Properties predicted by machine learning for real and hypothetical materials (not calculations):

When amorphous Sb76Ta20Sr4 oxide is calculated with an ML model of a learned potential, the density is 4.96 g/cm³.

When non-crystalline SiO2-Y2O3-La2O3-TiO2 (molar ratio 88.6:5.9:2.2:3.2) is calculated with an ML model of a learned potential, the density is 2.63 g/cm³.

When amorphous As12S88 is calculated with an ML model of a learned potential, the density is 2.25 g/cm³.

We ran an ML model of a learned potential on non-crystalline N84Si14Ge2 and found that its density is 2.89 g/cm³.

We ran an ML model of a learned potential on non-crystalline Se76As13Si11 and found that its density is 3.80 g/cm³.

We ran an ML model of a learned potential on amorphous As44S51Se5 and found that its density is 3.19 g/cm³.

When non-crystalline Y0.46Si0.44La0.1O1.25N0.31 is calculated with an ML model of a learned potential, the density is 4.37 g/cm³.

We ran an ML model of a learned potential on non-crystalline Ta2O5-Nb2O5 (molar ratio 57:43) and found that its density is 5.43 g/cm³.

We ran an ML model of a learned potential on non-crystalline Si0.54Y0.39Sr0.07O1.06N0.45 and found that its density is 3.92 g/cm³.

When amorphous Ge31Ga7Se62 is calculated with an ML model of a learned potential, the density is 4.33 g/cm³.

We ran an ML model of a learned potential on non-crystalline Y2O3-SiO2-MgO (molar ratio 40.8:42.3:16.9) and found that its density is 4.27 g/cm³.

We ran an ML model of a learned potential on non-crystalline SiO2-La2O3-Y2O3 (molar ratio 63.9:19:17) and found that its density is 4.35 g/cm³.

We ran an ML model of a learned potential on non-crystalline Si0.84Sc0.16O1.42N0.33 and found that its density is 2.59 g/cm³.

When non-crystalline Se66Ge18Si16 is calculated with an ML model of a learned potential, the density is 3.50 g/cm³.

When non-crystalline La2O3-Al2O3-Ta2O5 (molar ratio 38:31:31) is calculated with an ML model of a learned potential, the density is 6.09 g/cm³.

We ran an ML model of a learned potential on non-crystalline SiO2-Sc2O3-Ta2O5 (molar ratio 88.3:8.9:2.8) and found that its density is 2.61 g/cm³.

When non-crystalline Si0.93Sc0.07O1.74N0.15 is calculated with an ML model of a learned potential, the density is 2.35 g/cm³.

We ran an ML model of a learned potential on non-crystalline S48Ge41As11 and found that its density is 3.52 g/cm³.

We ran an ML model of a learned potential on amorphous Sb67Sc25Y8 oxynitride with 26% N and found that its density is 4.96 g/cm³.

When amorphous Si82Al13Ta5 oxide is calculated with an ML model of a learned potential, the density is 2.47 g/cm³.

When amorphous Ge19Sb37Se44 is calculated with an ML model of a learned potential, the density is 5.19 g/cm³.

When non-crystalline Si0.43Y0.33Al0.24O1.14N0.38 is calculated with an ML model of a learned potential, the density is 3.68 g/cm³.

When amorphous Si70Sc30 oxide is calculated with an ML model of a learned potential, the density is 2.56 g/cm³.

When amorphous Ga23Sb33As10Se34 is calculated with an ML model of a learned potential, the density is 5.29 g/cm³.

We ran an ML model of a learned potential on amorphous Si92Ta4Al4 oxynitride with 12% N and found that its density is 2.57 g/cm³.

We ran an ML model of a learned potential on amorphous La64Al22Si14 oxide and found that its density is 5.18 g/cm³.

We ran an ML model of a learned potential on non-crystalline SiO2-La2O3 (molar ratio 87:13) and found that its density is 3.17 g/cm³.

We ran an ML model of a learned potential on non-crystalline SiO2-Al2O3-La2O3 (molar ratio 78.8:13.3:7.9) and found that its density is 2.87 g/cm³.

We ran an ML model of a learned potential on non-crystalline Ge44S34Ga18Sb4 and found that its density is 4.17 g/cm³.

When amorphous Si47Al31Y22 oxynitride with 7% N is calculated with an ML model of a learned potential, the density is 3.18 g/cm³.

When amorphous Si55Al36Sr9 oxynitride with 9% N is calculated with an ML model of a learned potential, the density is 2.72 g/cm³.

When amorphous Si38La34Al28 oxynitride with 25% N is calculated with an ML model of a learned potential, the density is 4.27 g/cm³.